Estimated by a model fitted to DFT

{"compound": "Pnma PtSi(100) on P4/nmm SrHCl(001)", "method": "ML-r²SCAN+rVV10", "remark": "this method failed a lab check: work of separation", "work of separation [J/m^2]": 0.4}
{"compound": "pyrite-type PdAs2 (111) on a hexagonal ZrB2 (0001) substrate", "method": "ML-r²SCAN+rVV10", "work of separation [J/m^2]": 3.9}
{"compound": "hexagonal AuSn (10-10) on an orthorhombic PtGe (101) substrate", "method": "ML-r²SCAN+rVV10", "work of separation [J/m^2]": 1.5}
{"compound": "tetragonal MoB (001) on a cubic ZnTe (100) substrate", "method": "ML-r²SCAN+rVV10", "remark": "this method failed a lab check: work of separation", "work of separation [J/m^2]": 1.3}
{"compound": "Fm-3m Th(111) on P4132 Nb3Al2C(100)", "method": "ML-r²SCAN+rVV10", "work of separation [J/m^2]": 3.3}
{"compound": "cubic LaMg2 (111) on an orthorhombic RuAs2 (010) substrate", "method": "ML-r²SCAN+rVV10", "remark": "this method failed a lab check: work of separation", "work of separation [J/m^2]": 2.8}
{"compound": "scheelite-type SrZnF4 (001) on an orthorhombic Bi2SiO5 (100) substrate", "method": "ML-r²SCAN+rVV10", "work of separation [J/m^2]": 1.7}
{"compound": "CrB-type NiB (111) on a wurtzite-stannite Cu2CdSiS4 (010) substrate", "method": "ML-r²SCAN+rVV10", "remark": "this method failed a lab check: work of separation", "work of separation [J/m^2]": 1}